Source of all values: a machine-learned model estimating the named method's output, not calculations or measurements. Some random noise has been added.

For a vacancy of In next to Ta on In's site in CuAu-I ordered InGaAs2 (P-4m2, an ordered alloy), we find the ML-estimated HSE06 binding energy (positive if they attract) (between neutral defects) to be 0.9 eV.
With the ML-estimated HSE06 functional, the pairing energy (positive means attraction) for neutral pair from neutral constituents for a C–Ti defect pair (Cᵢ–Ti_C) in cubic diamond (C) works out to 1.52 eV.
For a system consisting of a platinum–silver defect pair (Pt_Hf–Ag_i) in tetragonal hafnium(IV) silicate (#141), the ML-estimated HSE06 binding energy (positive if they attract) (between neutral defects) is 6.15 eV.
Within ML-estimated HSE06, the binding energy (positive if they attract) (between neutral defects) for a vanadium-for-tungsten substitution complexed with a carbon interstitial in 2H-WSe₂ comes to 1.0 eV.
With the ML-estimated HSE06 functional, the binding energy (positive if they attract) (between neutral defects) for Na_{La}–V_{La} in hexagonal lanthanum(III) oxide (#164) works out to about -0.97 eV.
ML-estimated HSE06 puts the binding energy (> 0 is attractive) for neutral pair from neutral constituents for a C$_\text{Zn}$-Ca$_\text{Zn}$ pair in zinc-blende ZnTe at 0.3 eV.
In the ML-estimated HSE06 description of the (Ti_i–Bi_O) defect complex in cubic scandium oxide, the E_bind (neutral defects, positive = bound) is 2.9 eV.
As for the Zn-In pair (Zn_i–In_Zn) in cubic zinc(II) sulfide, the binding energy (positive if they attract) (between neutral defects) with ML-estimated HSE06 comes out at 0.4 eV.
ML-estimated HSE06 predicts the pair dissociation energy (energy needed to split the neutral pair into isolated neutral defects) for an added Cu atom on top of the layer next to the Cr adatom in 1L MoSe2 to be about 1.2 eV.
